Rough figures, taken from calculations and perturbed at random.

In the case of the GaAs/Ge(001) interface, the conduction band offset Ec(GaAs) − Ec(Ge) from approximate HSE06 is about -0.22 eV.
For the valence band offset Ev(first layer) − Ev(second layer) of the In0.25Ga0.75As0.0625Sb0.9375/In0.4375Al0.5625As0.5Sb0.5 interface on a (001) GaSb substrate, approximate HSE06 + spin-orbit coupling yields about 0.54 eV.
With approximate HSE06, the E_seg (from bulk Ge) for lead occupying Ge or Si lattice sites at the interface of germanium on (110)-oriented silicon (1.59 x 10^14 cm^-2) is about 0.04 eV.
The complex binding energy for Fermi energy at the conduction band edge (isolated defects minus complex) obtained with approximate HSE06 for Cd on Ga's site next to O on P's site in zinc-blende GaP (F-43m) is about 0.3 eV.
The migration barrier in all three dimensions that approximate HSE06 assigns to H migration by the interstitial mechanism in Cu2O (Pn-3m, cuprite, charge +1) is about 0.60 eV.
Note that the approximate r²SCAN migration energy barrier along the [0 0 1] direction for Cr hopping between interstitial positions in zircon-type ZrSiO4 (I4_1/amd, no. 141, 3+ charge state, unpaired electrons: 3) is 1.8 eV.
Applied to Cmcm Pd3S(110) on P212121 Ag2GeO3(011) (remark: this method failed a lab check: work of separation), approximate r2SCAN+rVV10 gives the ideal work of separation as about 1.49 J/m².
Applied to Cl migration by the interstitial mechanism in AlAs (F-43m, zinc-blende, charge +1), approximate HSE06 gives the migration barrier in all three dimensions as about 1.71 eV.
For a pair made of interstitial O and Ta incorporated on the Hf sublattice in monoclinic ordered Hf0.5Zr0.5O2 (Pc, no. 7, modeled as an ordered alloy) (remark: the host may rearrange around Ta_Hf–O_i(-7); Ta_Hf–O_i(-7) may not be converged; some electrons of Ta_Hf–O_i(-7) may be the host's own; Ta_Hf(-5) may not be converged), we find the approximate PBE0 complex binding energy for (Ta_Hf-O_i)⁷⁻ formed from Ta_Hf⁵⁻ + O_i²⁻ (isolated defects minus complex) to be -0.38 eV.
Here the conduction band offset Ec(second layer) − Ec(first layer) for the Si0.65625Ge0.34375/Si0.375Ge0.625 interface on a (001) Si substrate is given by approximate HSE06 + spin-orbit coupling as 0.07 eV.
The approximate LDA (VASP, on a learned potential's structure) grain boundary segregation energy per defect for the Cu Σ5(310) GB with two O interstitials (sites 1 and 2) is -0.73 eV.
If you need the unrelaxed work of separation W_sep for monolayer SnS on Ti(10-10) (remark: the sheet didn't stay whole), approximate r2SCAN+rVV10 gives 4.81 J/m².
At the approximate HSE06 level, the complex binding energy for neutral defects (isolated defects minus complex) for a pair made of Ca incorporated on the La sublattice and Ca incorporated on the La sublattice in rhombohedral lanthanum aluminium oxide (R-3c, no. 167) is 0.5 eV.
The complex binding energy for (Ge_Zr-Y_Zr)³⁻ formed from Ge_Zr²⁻ + Y_Zr⁻ (isolated defects minus complex) for a pair made of Y incorporated on the Zr sublattice and Ge incorporated on the Zr sublattice in baddeleyite (zirconium(IV) oxide), according to approximate PBE0, is -0.40 eV.
As for the O-doped Mo Σ3(112) grain boundary (interstitial site 1), the grain boundary segregation energy per defect with approximate LDA (VASP, on a learned potential's structure, mesh ang: 32) comes out at -2.02 eV.
Using approximate r²SCAN, we find that the vacancy formation energy E_f for the Ag–vacancy pair moving on the Ru sublattice in hcp elemental ruthenium (P6_3/mmc, no. 194) is about 2.51 eV.
Checked the approximate r²SCAN minimum energy found with respect to the nearest pair for charge -1 and defect–defect distance 4.59 Å for a pair made of Ta incorporated on the Hf sublattice and C incorporated on the O sublattice in polar orthorhombic hafnium(IV) oxide (Pca2_1, no. 29) and got about 0.95 eV.
